Estimated by a model fitted to DFT

Formula & Functional & Remark & Work of separation [J/m²] \\
\hline
Pb(111)/C(110) (diamond type) & ML-predicted r²SCAN+rVV10 & this method failed its lab check & 2.14 \\